potassium sodium beryllium hydride (K<sub>2</sub>NaBe<sub>3</sub>H<sub>9</sub>) (space group P2<sub>1</sub>) by ML-r2SCAN+SOC => valence-band linear Rashba/Dresselhaus spin-splitting coefficient 0.0724 eV Å
Cs<sub>2</sub>HgGeF<sub>8</sub> (space group P2/m) by ML-r2SCAN+SOC => valence-band linear Rashba/Dresselhaus spin-splitting coefficient 0.0000 eV Å
BaSnGeO5 (space group C2/c) by ML-r2SCAN+SOC => valence-band linear Rashba/Dresselhaus spin-splitting coefficient 0.0000 eV Å
K4GeO4 (space group P21/c) by ML-r2SCAN+SOC => valence-band linear Rashba/Dresselhaus spin-splitting coefficient 0.0000 eV Å
HfTh<sub>3</sub>Mg<sub>4</sub>P<sub>4</sub>N<sub>4</sub> (space group Cc) by ML-r2SCAN+SOC => valence-band linear Rashba/Dresselhaus spin-splitting coefficient 0.1625 eV Å
Ce2Hf2GeSeN6 (space group P-1) by ML-r2SCAN+SOC => valence-band linear Rashba/Dresselhaus spin-splitting coefficient 0.0000 eV Å
C<sub>11</sub>H<sub>13</sub>MoNO<sub>5</sub>S (space group P-1) by ML-r2SCAN+SOC => valence-band linear Rashba/Dresselhaus spin-splitting coefficient 0.0000 eV Å
Li2PbMnSe2S2 (space group C2) by ML-r2SCAN+SOC => valence-band linear Rashba/Dresselhaus spin-splitting coefficient 0.2093 eV Å